According to ML-r²SCAN, Fe9CuSn2 in P4/mmm has a minimum plasma energy ħω_p of 4.68 eV.
At the ML-r²SCAN level, ThCrB4 in Pbam shows an elastic constant C66 of 212.9 GPa.
According to ML-r²SCAN, ordered VW0.8Mo0.2 in P4/mmm has a cohesive energy Ec including the spin-orbit interaction of 6.01 eV/atom.
According to ML-r²SCAN, MnMoPt2 in P4/mmm has a minimum Drude plasma frequency over polarization directions of 3.33 eV.
At the ML-r²SCAN level, Pt2HfSi in Cmcm shows a hydrostatic bulk modulus of 220 GPa.
At the ML-r²SCAN level, Ti6MgSc in P4/mmm (remark: probably metallic, and in good metals electrons carry most of the heat) shows a minimal lattice thermal conductivity (k_min) of 0.99 W m⁻¹ K⁻¹.
According to ML-r²SCAN, Cu6IrO8Cl in Fm-3m has a ΘCW of -97 K.
At the ML-r2SCAN+rVV10 level, Sr2SiSe4 in Ama2 shows an E(VB) − E(VB−1) of 0.011 eV.
At the ML-r2SCAN shifted to the HSE06 gap level, GaSc2(PO4)3 in P-3c1 shows an optical birefringence at 589 nm of 0.0208.
At the ML-r²SCAN level, LaPdSn in P63/mmc shows a σ_abs/V for a small spherical nanoparticle in water at λ = 700–1350 nm of 7.59 μm²/μm³.
According to ML-r²SCAN, Zr10As2SeS4 in Imm2 has a reflectance at 650 nm of 54.1 %.
At the ML-r²SCAN level, a (1 0 1) slab of CdNb2S4 in Pnnm (from the bulk band edges) shows an electron affinity (EA) of 3.96 eV.
At the ML-r2SCAN+rVV10 shifted to the HSE06 gap level, K2HgCl4 in Cmmm shows a n (E ∥ c, λ = 589 nm) of 1.72.
According to ML-r²SCAN, Mg2Pd8Cu in C2/m has a reflectance at 650 nm of 63.7 %.
According to ML-r²SCAN, Sc5Ga2As in I4/mcm has a longitudinal sound velocity vL of 5.64 km/s.
According to ML-r²SCAN, Ti2Rh2InSb in I-42d has a phonon free energy at 50 K of 32.3 meV atom⁻¹.
At the ML-r²SCAN level, La2NiAu3 in Pmm2 shows an interband imaginary permittivity ε″ at 0.75 eV of 39.2.
At the ML-r²SCAN level, CaMgMn4Sb4 in C2/m shows a Debye temperature from the mean phonon frequency of 262 K.
At the ML-r²SCAN level, SrPtZn in P-62m shows a CIE L* of 79.7.
According to ML-r²SCAN, BaZr4MnAg2 in Imma has an elastic constant C13 of 46 GPa.
According to ML-r2SCAN+rVV10, YIn2Se4 in R-3m has a DOS(EF) of 0.493 per eV per atom.
At the ML-r²SCAN level, NaNb3O8 in Pmmn shows an elastic constant C11 of 177 GPa.
At the ML-r2SCAN shifted to the HSE06 gap level, Lu2HgSe4 in Fd-3m shows a direct absorption edge (α = 1 μm⁻¹) of 1.00 eV.
At the ML-r²SCAN level, La2Si6IrPd10 in I-4 shows an interband imaginary permittivity ε″ at 1.25 eV of 28.3.
At the ML-r2SCAN+rVV10 level, Sr(111) deposited on anti-anatase-structured Mo2N(101) (remark: this method failed a lab check) shows a contact angle θ of 0 °.
At the ML-r2SCAN+rVV10 and r2SCAN level, Ba5OS4 in I4 shows an elastic constant C12 of 28 GPa.
According to ML-r²SCAN, Sn2Pd3Ge in Fmmm has a reflectance at 650 nm of 65.0 %.
At the ML-r2SCAN+rVV10 level, La4KAsS2 in R-3m shows a product of bulk resistivity and mean free path (ρ0λ) along the optimal axis of 26.9 ×10⁻¹⁶ Ω m².
At the ML-r2SCAN+U shifted to the HSE06 gap level, SrSnMn2O6 in Cmmm shows a direct absorption edge (α = 10 μm⁻¹) of 2.53 eV.
According to ML-r²SCAN, ZnMnTeO6 in P42nm has a phonon free energy at 298 K of 54 meV atom⁻¹.
According to ML-PBEsol+U, K3MgPdO6 in R-3c has an IR intensity of the most intense mode of 1768 km/mol.
According to ML-r2SCAN+rVV10, a neutral Te vacancy in CsLa2CuTeSe3 in P-1 has a change in net spin moment caused by a single vacancy of 0.003 μB.